1. orthorhombic In₃NS₃ in Pnma, no. 62: ML-r2SCAN shifted to the HSE06 gap photovoltaic efficiency limit of a 0.5 μm film from direct optical transitions 18.8 %
2. triclinic N₁₄H₁₄ClF₃O₂ in P-1, no. 2: ML-r2SCAN+rVV10 shifted to the HSE06 gap photovoltaic efficiency limit of a 0.5 μm film from direct optical transitions 0.0 %